# Surrogate-model predictions (not first-principles results)

[ML-r²SCAN] intermetallic Zn3Pd (Pmmm): interband ε2 (1 eV) = 22
[ML-r²SCAN+U] Li2TaMoO6 (lithium tantalum molybdenum oxide) (R3): electron mass (in the ab plane) = 1.8 m_e
[ML-r²SCAN] intermetallic TaNi7 (P4/mmm): states at Fermi level = 0.9 per eV per atom
[ML-r²SCAN] Rb2PbUS4 (P2/m): total infrared intensity = 2737 km/mol